# Surrogate-model predictions for possibly hypothetical materials (not calculations)

ML-r2SCAN with HSE06 band edges predicts that strontium on the copper site in CuSrF4 in I4_1/a (remark: further charges may be stable) has an ε(+1/0) − E_v of 2.2 eV.
ML-DFT-HSE06 gives substitutional nitrogen on the oxygen site in Zr3Ba4O10 in I4/mmm (remark: further charges may be stable) an ε(+1/0) − E_v of 1.6 eV.
ML-DFT-HSE06 gives As vacancy in Sc11O15As in P1 (remark: further charges may be stable) an ε(+1/0) − E_v of 2.4 eV.
ML-r2SCAN with HSE06 band edges predicts that interstitial O in YAl3O6 in R-3 (remark: further charges may be stable) has an ε(+1/0) − E_v of 1.1 eV.
ML-DFT-HSE06 predicts that substitutional bismuth on the sulfur site in As2S3 in P-1 (remark: further charges may be stable) has an ε(+1/0) − E_v of 1.0 eV.
ML-r2SCAN with HSE06 band edges gives a hydrogen vacancy in RbAgO4H4 in C2/m (remark: further charges may be stable) an ε(+1/0) − E_v of 1.1 eV.
ML-DFT-HSE06 gives a tellurium vacancy in TaTlTe9Pb3W2 in P-62m (remark: further charges may be stable) an ε(+1/0) − E_v of 0.6 eV.
ML-r2SCAN with HSE06 band edges gives substitutional neodymium on the strontium site in tetragonal double perovskite WZnSr2O6 (remark: further charges may be stable; 4f levels left out) an ε(+1/0) − E_v of 3.8 eV.
ML-DFT-HSE06 predicts that substitutional boron on the silicon site in Cd2GeSiP4 in I-4 (remark: further charges may be stable) has an ε(+1/0) − E_v of 0.2 eV.
ML-DD-RSH-CAM gives O vacancy in HgSi2O2As2 in Pbcn (remark: further charges may be stable) an ε(+1/0) − E_v of 0.6 eV.
ML-DFT-HSE06 predicts that substitutional cobalt on the magnesium site in MgMoO4·H2O in P-1 (remark: further charges may be stable) has an ε(+1/0) − E_v of 1.6 eV.
ML-r2SCAN with HSE06 band edges gives substitutional aluminum on the titanium site in TiO2 in P2_1/c (remark: further charges may be stable) an ε(+1/0) − E_v of 0.5 eV.
ML-r2SCAN with HSE06 band edges gives hydrogen at an interstitial site in WYN3 in P2_1/m (remark: further charges may be stable) an ε(+1/0) − E_v of 2.3 eV.
ML-r2SCAN with HSE06 band edges gives interstitial silicon in SnSiO4 in Cmmm (remark: further charges may be stable) an ε(+1/0) − E_v of 3.7 eV.
ML-DFT-HSE06 gives substitutional arsenic on the germanium site in CuBGeS4 in I-4 (remark: further charges may be stable) an ε(+1/0) − E_v of 1.3 eV.
ML-DFT-HSE06 gives As on Si's site in Ba3CaSi2 in Ibam (remark: further charges may be stable) an ε(+1/0) − E_v of 0.3 eV.
ML-DFT-HSE06 gives substitutional bromine on the sulfur site in BiTlP2S6 in P2_1 (remark: further charges may be stable) an ε(+1/0) − E_v of 1.8 eV.
ML-DFT-HSE06 gives substitutional rhodium on the cadmium site in CdCu2GeSe4 in I-42m (remark: further charges may be stable) an ε(+1/0) − E_v of 0.2 eV.
ML-r2SCAN with HSE06 band edges predicts that substitutional niobium on the molybdenum site in MoNdO4Br in P-1 (remark: further charges may be stable; 4f levels left out) has an ε(+1/0) − E_v of 0.4 eV.
ML-DFT-HSE06 predicts that a phosphorus vacancy in Ga3InP4 in Ccce (remark: further charges may be stable) has an ε(+1/0) − E_v of 1.1 eV.
ML-r2SCAN+rVV10 with HSE06 band edges predicts that Ba on K's site in K3Ag3As2 in R-3m (remark: further charges may be stable) has an ε(+1/0) − E_v of 1.6 eV.
ML-DFT-HSE06 predicts that substitutional fluorine on the sulfur site in SmCsSiS4 in P2_12_12_1 (remark: further charges may be stable; 4f levels left out) has an ε(+1/0) − E_v of 3.0 eV.
ML-DFT-HSE06 gives substitutional iron on the bismuth site in BiCa3N in Pm-3m (remark: further charges may be stable) an ε(+1/0) − E_v of 0.1 eV.
ML-DD-RSH-CAM gives Sc on In's site in In3AlN4 in Cm (remark: further charges may be stable) an ε(+1/0) − E_v of 0.0 eV.
ML-DFT-HSE06 gives interstitial silver in W2Ag2O7 in P-1 (remark: further charges may be stable) an ε(+1/0) − E_v of 2.7 eV.
ML-r2SCAN+rVV10 with HSE06 band edges gives arsenic on the aluminum site in Al2AsP in I-42d (remark: further charges may be stable) an ε(+1/0) − E_v of 1.2 eV.
ML-DFT-HSE06 gives substitutional holmium on the barium site in BaGe2O5 in Cmce (remark: further charges may be stable; 4f levels left out) an ε(+1/0) − E_v of 3.9 eV.
ML-DD-RSH-CAM gives Sb on Te's site in Sn(TeO3)2 in P21/c (remark: further charges may be stable) an ε(+1/0) − E_v of 2.1 eV.
ML-r2SCAN with HSE06 band edges gives a silicon vacancy in Mg2Si2As3P in C2 (remark: further charges may be stable) an ε(+1/0) − E_v of 0.6 eV.
ML-r2SCAN with HSE06 band edges predicts that S on F's site in Ag2HfF6 in P-62m (remark: further charges may be stable) has an ε(+1/0) − E_v of 1.5 eV.
ML-r2SCAN+rVV10 with HSE06 band edges gives Br on S's site in LaAgSeS in R-3m (remark: further charges may be stable) an ε(+1/0) − E_v of 2.4 eV.
ML-DFT-HSE06 predicts that hydrogen at an interstitial site in BaAs2P2Se2 in P-3m1 (remark: further charges may be stable) has an ε(+1/0) − E_v of 0.6 eV.